# Values estimated by a neural network

Task: estimate the ML-r²SCAN shifted to the HSE06 gap result for Ca1 O8 P2 Pd1 (P3̄).
Answer: refractive index n (λ = 589 nm) 2.26

Q: What does ML-r2SCAN meta-GGA give for Al2 As2 La1 (I4/mmm)?
A: The bulk resistivity × electron mean free path is 17.4 ×10⁻¹⁶ Ω m².